Rough figures, taken from calculations and perturbed at random

When N at a site normally held by O next to the V_Al defect in theta-Al2O3 is calculated with approximate HSE06 (remark: N_O–v_Al can rearrange into a lower defect), the E(0/-2) − E_VBM is 2.58 eV.
We ran approximate HSE06 on the 1NN complex of the Ga vacancy with one N atom in place of a host O atom in β-Ga2O3 (remark: N_O–v_Ga can rearrange into a lower defect) and found that its thermodynamic +4/+3 level above the valence band is 1.69 eV.
When a Ge_Al substitution next to a Mg_Al substitution in wurtzite AlN is calculated with approximate HSE06, the transition level above valence band (+1/0) is 0.64 eV.
When the O_N-O_N complex in BN [F-43m] is calculated with approximate HSE06, the ε(+2/0) above the valence band maximum is 4.41 eV.
We ran approximate HSE06 on F occupying one O site directly beside a vacant O site in α-quartz GeO2 [P3121] (remark: F_O–v_O(+3) may not be converged) and found that its transition level above valence band (+3/+1) is 2.44 eV.
We ran approximate HSE06 on a nearest-neighbor pair of a vacant O site and a Mg_Si substitution in α-quartz SiO2 and found that its 0/-1 ionization level above the VBM is 5.09 eV.
When a complex of S at a site normally held by O and S occupying one O site at nearest-neighbour separation in monoclinic HfO2 is calculated with approximate HSE06 (remark: S_O–S_O(+6) may not be converged; the host may rearrange around S_O–S_O(+6); a level of S_O–S_O may be missing), the ε(+6/+4) − E_V is 1.39 eV.
We ran approximate HSE06 on Mg on the Ga sublattice adjacent to one O atom in place of a host As atom in zinc-blende GaAs and found that its location of ε(-1/-2) above the valence band edge is 1.67 eV.
We ran approximate HSE06 on substitutional B on the C sublattice paired with Mg substituting for C in diamond and found that its -1/-2 level relative to the VBM is 3.94 eV.
We ran approximate HSE06 on the B_Si-P_Si complex in beta-Si3N4 [P63/m] and found that its 0/-2 thermodynamic level (from VBM) is 4.75 eV.